Surrogate-model predictions

Task: estimate the estimated r2SCAN+rVV10 result for P4/nmm PbClF(001) on R-3 CaSnO3(01-12).
Answer: W_sep 0.76 J/m^2

Task: estimate the estimated r2SCAN+rVV10 result for R3m KNO3(11-20) on a P42/nmc ZrO2(100) substrate.
Answer: W_sep 0.81 J/m^2

Task: estimate the estimated r2SCAN+rVV10 result for P-3m1 Ni2In3(01-11) on a R-3 TiNb3O6(10-11) substrate (remark: this method failed a lab check: work of separation).
Answer: W_sep 0.89 J/m^2

Q: What does estimated r2SCAN+rVV10 give for P63/mmc Be(10-11) on an I-42m Cu2ZnSiTe4(110) substrate (remark: this method failed a lab check: work of separation)?
A: The W_sep is 1.06 J/m^2.

Q: What does estimated r2SCAN+rVV10 give for Pm-3m TmAu(111) on a Fm-3m LaP(100) substrate (remark: this method failed a lab check: work of separation)?
A: The W_sep is 1.66 J/m^2.

Task: estimate the estimated r2SCAN+rVV10 result for Pm-3m TmAu(100) on a P42/mnm MoO2(001) substrate.
Answer: W_sep 3.63 J/m^2

Task: estimate the estimated r2SCAN+rVV10 result for I4/mmm TaNi2(110) on a R-3m RbErS2(10-14) substrate (remark: this method failed a lab check: work of separation).
Answer: W_sep 1.51 J/m^2

Task: estimate the estimated r2SCAN+rVV10 result for C2/c MgGeO3(110) on a Pca21 CoAsS(010) substrate.
Answer: W_sep 0.42 J/m^2

Task: estimate the estimated r2SCAN+rVV10 result for the Pt(001)/polar orthorhombic hafnia-type HfO2(100) interface (remark: this method failed a lab check: a work of adhesion's change between two substrates).
Answer: W_sep 1.48 J/m^2

Q: What does estimated r2SCAN+rVV10 give for Cmcm Y3Ge4(001) on a P21212 Pd7Se4(010) substrate?
A: The W_sep is 3.08 J/m^2.

Q: What does estimated r2SCAN+rVV10 give for Pnma ZrPtGe(001) on Pm-3m Pd3Sn(100)?
A: The W_sep is 3.66 J/m^2.

Q: What does estimated r2SCAN+rVV10 give for I4/mmm ZrH2(101) on an I41/amd Mo2N(001) substrate?
A: The W_sep is 3.04 J/m^2.

Q: What does estimated r2SCAN+rVV10 give for Fm-3m ScS(100) on a Pbca ZnAs(001) substrate (remark: this method failed a lab check: work of separation)?
A: The W_sep is 0.79 J/m^2.

Task: estimate the estimated r2SCAN+rVV10 result for I-42d CdGeAs2(101) on a Fm-3m KCl(110) substrate.
Answer: W_sep 0.39 J/m^2

Task: estimate the estimated r2SCAN+rVV10 result for Fm-3m ThGe(100) on a Fm-3m NaF(100) substrate (remark: this method failed a lab check: work of separation).
Answer: W_sep 0.48 J/m^2

Task: estimate the estimated r2SCAN+rVV10 result for Pnnm CuSe2(001) on P-3m1 CaZn2As2(10-11) (remark: this method failed a lab check: work of separation).
Answer: W_sep 0.66 J/m^2

Task: estimate the estimated r2SCAN+rVV10 result for P63/mmc Lu(0001) on a C2/m Nb6C5(11-1) substrate.
Answer: W_sep 3.96 J/m^2

Task: estimate the estimated r2SCAN+rVV10 result for P42/mnm IrO2(110) on a Fd-3m LaMg2(100) substrate.
Answer: W_sep 4.32 J/m^2

Task: estimate the estimated r2SCAN+rVV10 result for Pm-3m HfIr3(111) on a Fm-3m Ag(111) substrate.
Answer: W_sep 3.36 J/m^2

Task: estimate the estimated r2SCAN+rVV10 result for F-43m NiMnSb(111) on a P-3m1 HfS2(0001) substrate (remark: this method failed a lab check: work of separation).
Answer: W_sep 1.28 J/m^2

Q: What does estimated r2SCAN+rVV10 give for Pm-3m ZrRu(110) on a C2/m Lu2Si2O7(110) substrate (remark: this method failed a lab check: work of separation)?
A: The W_sep is 1.39 J/m^2.

Task: estimate the estimated r2SCAN+rVV10 result for Pm-3m YB6(110) on Cmcm Fe3Al2Si4(010).
Answer: W_sep 2.95 J/m^2

Task: estimate the estimated r2SCAN+rVV10 result for R-3m PdCoO2(01-15) on a P63/mmc Ru2B3(10-12) substrate.
Answer: W_sep 4.3 J/m^2

Q: What does estimated r2SCAN+rVV10 give for Cmcm YGe(001) on a P63/mmc Zr2InN(0001) substrate?
A: The W_sep is 2.7 J/m^2.